Estimated by a model fitted to DFT

When vacancy-mediated P diffusion in TaN in P-6m2 (WC-type, on Ta's site, paired with a vacancy of Ta) is calculated with ML-estimated r2SCAN, the long-range migration barrier is 3.75 eV.

When He in interstitial configuration in Nb (bcc) is calculated with ML-r2SCAN, the activation energy for migration is 0.32 eV.

We ran estimated r2SCAN on Re_Hf + V_Hf complex with charge -1 in polar orthorhombic HfO2 and found that its migration barrier is 3.01 eV.

We ran ML-estimated r2SCAN on Ta on the Zn site paired with a Zn vacancy in charge state -1 in ZnS in F-43m (zinc-blende) and found that its diffusion barrier is 1.71 eV.